These calculated values have been blurred a little, so none is exact

At the approximate HSE06 hybrid DFT level, the complex formed by a Ge dopant on a Zr site and a native O interstitial in baddeleyite (zirconium(IV) oxide) shows a trap level E$_{t}$ − E$_{v}$ (-2/-4) of 4.16 eV. According to approximate r2SCAN meta-GGA, diffusion of Ti-site Ag via Ti vacancies in TiN (titanium(III) nitride) has a three-dimensional migration energy of 3 eV. According to approximate HSE06 hybrid DFT, the complex formed by a substitutional Sb dopant and a substitutional Te dopant in Si (elemental silicon) has an E$_{b}$ (energy released on pairing) for ($\mathrm{Sb_{Si}}$–$\mathrm{Te_{Si}}$) (q = +1) from $\mathrm{Sb_{Si}}$ (q = +1) + $\mathrm{Te_{Si}}$ (q = 0) of 0.47 eV. According to approximate HSE06 hybrid DFT, the complex formed by a substitutional Mg dopant and a substitutional O dopant in cubic diamond (carbon) has a trap level E$_{t}$ − E$_{v}$ (+1/0) of 1.08 eV. According to approximate HSE06 hybrid DFT, the complex formed by a Cl dopant on a C site and a P dopant on a C site in 4H-carborundum [P6$_{3}$mc, #186] has an E$_{b}$ (energy released on pairing) for neutral pair from neutral constituents of 0.86 eV. According to approximate HSE06 hybrid DFT, migration of the Zn interstitial in ordered ferroelectric Hf$_{0.5}$Zr$_{0.5}$O$_{2}$ (q = 0) has an E$_{mig}$ along [1 0 0] of 1.56 eV. At the approximate HSE06 hybrid DFT level, the complex formed by an Al dopant on a Hf site and a missing O atom in HfO$_{2}$ (hafnium(IV) oxide) [Pca2$_{1}$, #29] shows a trap level E$_{t}$ − E$_{v}$ (+1/0) of 4.64 eV. According to approximate HSE06 hybrid DFT, the complex formed by an As dopant on a Si site and a missing O atom in low quartz (silicon(IV) oxide) (remark: the host may rearrange around As_Si–v_O(+1)) has an E$_{b}$ (energy released on pairing) for Fermi energy at mid-gap of 2.66 eV. At the approximate HSE06 hybrid DFT level, the complex formed by a Ca dopant on a Ga site and a Ge dopant on a Ga site in GaN (gallium mononitride) shows an E$_{b}$ (energy released on pairing) for ($\mathrm{Ca_{Ga}}$–$\mathrm{Ge_{Ga}}$) (q = +1) from $\mathrm{Ca_{Ga}}$ (q = 0) + $\mathrm{Ge_{Ga}}$ (q = +1) of 0.08 eV. At the approximate HSE06 hybrid DFT level, a Li dopant on a Ga site in beta-gallium sesquioxide shows a trap depth E$_{c}$ − E$_{t}$ (0/-1) of 2.63 eV. At the approximate HSE06 hybrid DFT level, diffusion of Ca-site Al via Ca vacancies in fluorite-type calcium difluoride (q = -1) shows a three-dimensional migration energy of 1.8 eV. According to approximate HSE06 hybrid DFT, migration of the Ar interstitial in rutile titanium(IV) oxide (q = 0) (remark: In r2SCAN a form with the displaced host atom further from the guest, or the host further rearranged, lies up to 0.3 eV below the lowest compact form) has an E$_{mig}$ along [0 0 1] of 1.58 eV. At the approximate HSE06 hybrid DFT level, the complex formed by a Mg dopant on a Ti site and H in an interstitial position in tetragonal strontium titanium trioxide [I4/mcm, #140] (remark: sensitive to the host's soft mode; the perfect host can distort, which the reference lacks) shows an E$_{b}$ (energy released on pairing) for ($\mathrm{Mg_{Ti}}$–$\mathrm{H_{i}}$) (q = -1) from $\mathrm{Mg_{Ti}}$ (q = -2) + $\mathrm{H_{i}}$ (q = +1) of -0.08 eV. At the approximate HSE06 hybrid DFT level, the complex formed by a C dopant on a S site and a missing Mo atom in 2H-moly disulfide [P6$_{3}$/mmc, #194] (remark: C_S–v_Mo can rearrange into a lower defect) shows an E$_{b}$ (energy released on pairing) for neutral pair from neutral constituents of 2.39 eV. According to approximate HSE06 hybrid DFT, the complex formed by a Ti dopant on a Si site and a missing Si atom in beta-trisilicon tetranitride (remark: the host may rearrange around Ti_Si–v_Si(-1); Ti_Si–v_Si can rearrange into a lower defect; v_Si can rearrange into a lower defect) has an E$_{b}$ (energy released on pairing) for ($\mathrm{Ti_{Si}}$–$\mathrm{v_{Si}}$) (q = -1) from $\mathrm{Ti_{Si}}$ (q = 0) + $\mathrm{v_{Si}}$ (q = -1) of 0.58 eV. At the approximate HSE06 hybrid DFT level, F on O's site next to a vacancy of Zn in wurtzite ZnO [P63mc] shows an E$_{b}$ (energy released on pairing) for ($\mathrm{F_{O}}$–$\mathrm{v_{Zn}}$) (q = +1) from $\mathrm{F_{O}}$ (q = +1) + $\mathrm{v_{Zn}}$ (q = 0) of 1.04 eV.